Estimated by a model fitted to DFT

Q: What does estimated HSE06 hybrid DFT give for Fe_Al–O_i in alpha-Al2O3 (remark: shallow levels aren't counted)?
A: The (2-/3-) charge transition level above the VBM is 5.27 eV.